Estimated by a model fitted to DFT

R-3m Ti8C5(01-15) on P63/mmc Hf2S(0001); ML-predicted r²SCAN+rVV10; W_sep: 3.51 J m⁻²
F-43m AlAs(100) on I-42d ZnSnP2(100); ML-predicted r²SCAN+rVV10; W_sep: 1.71 J m⁻²